Estimates for ideal, clean interfaces

R32 Ni3S2(10-11) on P63/mmc PtSn(10-10); surrogate r2SCAN+rVV10; work of separation: 1.2 J/m²
tetragonal titanium diantimonide (110)/cubic Co2MnAl(110) interface; surrogate r2SCAN+rVV10; work of separation: 2.6 J/m²
indium oxide (01−12) (corundum structure) covered by rhenium(0001); surrogate r2SCAN+rVV10 (remark: this method failed a lab check: a work of adhesion's change between two substrates); work of separation: 2.2 J/m²
cubic lanthanum monotelluride (100)/orthorhombic CsCuO(100) interface; surrogate r2SCAN+rVV10 (remark: this method failed a lab check: work of separation); work of separation: 0.8 J/m²
I4/mcm Ni2B(110) on Im-3m V(110); surrogate r2SCAN+rVV10; work of separation: 5.1 J/m²
cubic vanadium(110)/orthorhombic AuSn4(010) interface; surrogate r2SCAN+rVV10; work of separation: 2.9 J/m²
Pm-3m LaSn3(110) on I-42d CdGeAs2(110); surrogate r2SCAN+rVV10 (remark: this method failed a lab check: work of separation); work of separation: 1.1 J/m²
rhombohedral sodium nitrate (10-14)/orthorhombic distrontium germanide (010) interface; surrogate r2SCAN+rVV10; work of separation: 0.9 J/m²
tetragonal barium molybdate (001)/cubic rubidium sulfide (110) interface; surrogate r2SCAN+rVV10; work of separation: 0.4 J/m²
cubic Cu3Au(111)/cubic LaMg2(111) interface; surrogate r2SCAN+rVV10; work of separation: 2.5 J/m²
hexagonal AlTi4N3(0001)/cubic magnesium silicide (110) interface; surrogate r2SCAN+rVV10 (remark: this method failed a lab check: work of separation); work of separation: 2.9 J/m²
C2/m TaAs2(10-1) on Fm-3m Ni(100); surrogate r2SCAN+rVV10; work of separation: 3 J/m²
cubic TiRu(100)/hexagonal lithium peroxide (10-12) interface; surrogate r2SCAN+rVV10 (remark: this method failed a lab check: work of separation); work of separation: 8.2 J/m²
rhombohedral AgScO2(01-12)/cubic YNiSb(100) interface; surrogate r2SCAN+rVV10; work of separation: 1.5 J/m²
tetragonal lanthanum fluorosulfide (001)/trigonal BaMg2Sb2(0001) interface; surrogate r2SCAN+rVV10; work of separation: 0.8 J/m²
silicon nitride (10−10) (α-silicon nitride structure) covered by sodium(110); surrogate r2SCAN+rVV10 (remark: this method failed its lab check); work of separation: 1.5 J/m²